Machine-learning estimates

[ML-r2SCAN] Ta2V3B6 [Cmmm]: elastic constant (C11) = 606 GPa
[ML-r2SCAN+rVV10] cubic NiAl(110) with a cubic ZrIr3(111) overlayer: contact potential = -0.1 eV
[ML-r2SCAN] potassium arsenite (KAsO2) [C2/c]: Debye temperature = 264 K
[ML-r2SCAN] Hf5Bi4Al [P4/mmm]: resistivity times mean free path along worst axis = 70 ×10⁻¹⁶ Ω m²